Estimates for ideal, clean interfaces

- Li2CN2(101) [I4/mmm]/Ca4Sb2O(001) [I4/mmm] stack: ML-predicted r²SCAN+rVV10 work of separation 0.6 J/m²
- Mo2GaC(0001) [P63/mmc]/Ti2AlN(0001) [P63/mmc] stack: ML-predicted r²SCAN+rVV10 work of separation 6.38 J/m²